Machine-learning estimates, not calculations

With estimated HSE06, we obtain for Mg on Si's site next to interstitial Li in 4H-SiC in P63mc a binding energy of the complex (positive = bound) for neutral pair from neutral constituents of 3.62 eV.
With surrogate HSE06, we obtain for a Cl–P defect pair (ClN–PGa) in GaN (gallium nitride) a binding energy of the complex (positive = bound) for neutral pair from neutral constituents of 1.28 eV.
Calculations on a Zr–K defect pair (Zr(Hf)–K(i)) in ferroelectric orthorhombic hafnium oxide with surrogate HSE06 (remark: shallow levels aren't counted) yield a donor level (0/1+) above E_v of 5.31 eV.
Calculations on a F–Sb defect pair (FO–SbGa) in beta-gallium oxide with surrogate HSE06 yield a binding energy of the complex (positive = bound) for neutral pair from neutral constituents of 0.44 eV.
With ML-estimated HSE06, we obtain for the Ag–vacancy pair moving on the Al sublattice in Al2O3 (alumina) in R-3c (corundum, net charge -4) a migration barrier of 2.34 eV.
Calculations on Al on Ge's site next to interstitial Cu in diamond-cubic Ge in Fd-3m with ML-HSE06 yield a binding energy of the complex (positive = bound) for Al(Ge)¹⁻ + Cu(i)¹⁺ ⇌ (Al(Ge)-Cu(i))⁰ of 0.42 eV.
With ML-estimated HSE06, we obtain for a F–Fe defect pair (FO–FeZr) in HfZrO4 (HZO) in Pc (atomically ordered alloy) a binding energy of the complex (positive = bound) for F(O)⁰ + Fe(Zr)³⁻ ⇌ (F(O)-Fe(Zr))³⁻ of 0.75 eV.
Calculations on a Be–Si defect pair (BeZr–SiZr) in monoclinic zirconia with ML-HSE06 yield a binding energy of the complex (positive = bound) for Be(Zr)²⁻ + Si(Zr)²⁻ ⇌ (Be(Zr)-Si(Zr))⁴⁻ of 0 eV.